Estimates, from a fitted model

Columns: ML-estimated bandgap [electron volts]; ML-estimated Debye temperature [kelvins]; ML-estimated total thermal conductivity [W/(m K)]; ML-estimated Vickers hardness H_V [HV]
K3Cr2Cl9 2.47, 221, 0.96, 119
TeC4Cl4O2 2.77, 161, 1.31, 120
Ag2SrSnS4 1.59, 196, 0.63, 160
HgLa1.4Bi0.6O4 2.78, 254, 1.19, 413
BP0.2N0.8 3.87, 1357, 73, 4396
trigonal CaMg1.2Zn0.8N2 (No. 164) 2.60, 575, 5.8, 798
Er0.3Sm0.7NbO4 4.70, 419, 2.29, 580
monoclinic Ba1.96Cd0.04GeTe2S2 (No. 11) 1.75, 177, 0.83, 198
Gd2SmCoO6 2.44, 406, 2.30, 876
Er2HgS4 1.95, 209, 1.71, 263
Ba2As1.62Sb0.38S5 2.03, 216, 0.69, 126
ordered NaAlZn0.5Cd0.5Se3 2.84, 208, 0.89, 168
La0.94Y0.06N 1.46, 361, 3.03, 920
Sr4Mg2CdGeAs6 1.08, 269, 1.03, 394
Cu0.04Ag1.96Te 0.26, 153, 0.301, 41.3
sodium orthothiosilicate 3.74, 300, 1.30, 137
Rb2HfCuS4 2.51, 195, 0.91, 171
Ga6Co6MoS17 1.39, 292, 3.94, 412
PbSe0.1S0.9 0.45, 187, 1.34, 69
VH2Br3O11 2.90, 258, 1.44, 188
WO2.86F0.14 3.19, 370, 4.12, 736
H1.3I0.7 5.18, 114, 2.68, 69
TlYTe2 1.03, 166, 1.03, 139
cubic Rb2DyAgI6 (No. 225) 3.03, 112, 0.332, 66
LiIn2GaW2O11 3.76, 396, 2.56, 723
BaNaP4Cl3O10 7.05, 317, 1.26, 232
monoclinic PrFeSe2O (No. 12) 0.75, 235, 1.61, 320
Ni0.31Zn0.69S 1.87, 318, 3.17, 258
monoclinic CrSbO3 (No. 15) 1.94, 444, 3.25, 842
AgScSn0.9Ge0.1S4 1.51, 259, 1.09, 273
Al2O2.8S0.2 6.65, 843, 9.3, 1454
rhombohedral NdTlSe2 (No. 166) 1.53, 178, 1.09, 151